Surrogate-model predictions

Task: estimate the ML-estimated r2SCAN result for migration of interstitial palladium in SnO2 (space group P42/mnm) (rutile, charge 0).
Answer: migration enthalpy 0.41 eV

Q: What does ML-predicted r2SCAN give for migration of interstitial Pd in Si3N4 (space group P63/m) (β-phase, charge +2)?
A: The activation energy for migration is 0.34 eV.

Q: What does surrogate HSE06 give for N substituting for O paired with a Be_i interstitial in monoclinic HfO2?
A: The binding energy (positive if they attract) (N_O(-1) + Be_i(+2) → N_O–Be_i(+1)) is 1.26 eV.

Task: estimate the ML-HSE06 result for H at an interstitial site adjacent to interstitial K in ZnTe (space group F-43m).
Answer: binding energy for all-neutral constituents 2.82 eV

Task: estimate the estimated HSE06 result for the Mg_Al-Sr_Al pair in α-Al2O3 (remark: shallow levels aren't counted).
Answer: transition level above valence band (0/-1) 1.29 eV

Task: estimate the ML-estimated HSE06 result for S in place of one Si atom next to an extra, interstitial O atom in 4H-SiC (space group P63mc) (remark: shallow levels aren't counted).
Answer: E(+2/0) − E_VBM 1.19 eV

Task: estimate the ML-HSE06 result for Be(i) in the +2 charge state in GaSb (zinc-blende).
Answer: migration barrier 0.52 eV

Q: What does ML-estimated HSE06 give for the Be_Zr-Co_i pair in HfZrO4 (space group Pc) (an ordered alloy) (remark: shallow levels aren't counted)?
A: The ε(-2/-3) above the valence band maximum is 5.3 eV.

Q: What does ML-HSE06 give for F on P's site next to Sb on In's site in zinc-blende InP (remark: shallow levels aren't counted)?
A: The energy of the +1/0 transition below the conduction band bottom is 0.21 eV.

Task: estimate the estimated HSE06 result for Mo at a Ti site next to interstitial Cl in tetragonal SrTiO3 (remark: shallow levels aren't counted).
Answer: transition level above valence band (+1/0) 2.65 eV

Task: estimate the ML-predicted HSE06 result for a nearest-neighbor pair of interstitial Al and Sc on the Al site in wurtzite AlN (space group P63mc).
Answer: binding energy of the pair in charge state +2 0.61 eV

Task: estimate the surrogate HSE06 result for the S_O-Cu_i complex in monoclinic ZrO2 (space group P21/c).
Answer: pair binding energy (S_O(+4) + Cu_i(+2) → S_O–Cu_i(+6)) -1.09 eV

Task: estimate the surrogate HSE06 result for the nearest-neighbour configuration of Ga occupying one Y site and one Fe atom in place of a host Y atom in bixbyite Y2O3 (remark: shallow levels aren't counted).
Answer: E(-1/-2) − E_VBM 5.11 eV

Q: What does ML-HSE06 give for a Ni interstitial beside a Cu interstitial in Si-I?
A: The pair binding energy for a Fermi level at the conduction band's bottom is 0.18 eV.

Q: What does ML-predicted HSE06 give for the +1 state of Cr atom at an interstitial site in C (diamond-cubic)?
A: The migration energy is 1.55 eV.

Task: estimate the surrogate r2SCAN result for the interstitial He atom in TiC (rock-salt).
Answer: migration enthalpy 0.97 eV

Q: What does surrogate HSE06 give for the interstitial C atom in the 0 charge state in CdTe (zinc-blende)?
A: The energy barrier for diffusion (excluding formation) is 0.85 eV.

Task: estimate the ML-estimated r2SCAN result for Be_B with a neighbouring V_B [-2] in BAs (zinc-blende).
Answer: migration energy 3.28 eV

Task: estimate the estimated r2SCAN result for Re(In) diffusing via V(In), q = -1 in bixbyite In2O3.
Answer: energy barrier for diffusion (excluding formation) 3.15 eV

Task: estimate the ML-HSE06 result for the Ag-on-Zn substitution next to Co at an interstitial site in wurtzite ZnO (space group P63mc).
Answer: binding energy (positive if they attract) (Fermi level at the valence band's top) 0.69 eV

Q: What does ML-HSE06 give for the nearest-neighbour pair of an extra Co atom between lattice sites and one Si atom in place of a host La atom in hexagonal La2O3 (space group P-3m1)?
A: The binding energy (attraction positive) for Si_La(+1) + Co_i(+1) → Si_La–Co_i(+2) is 0.61 eV.

Q: What does ML-predicted r2SCAN give for Zn_i in charge state 0 in AlAs (space group F-43m) (zinc-blende)?
A: The migration barrier is 0.85 eV.

Q: What does estimated HSE06 give for Zr_int in charge state +4 in zinc-blende GaAs?
A: The rate-limiting migration barrier is 2.15 eV.

Q: What does ML-estimated HSE06 give for diffusing Sn interstitials with charge 0 in orthorhombic Si2N2O?
A: The migration enthalpy is 0.86 eV.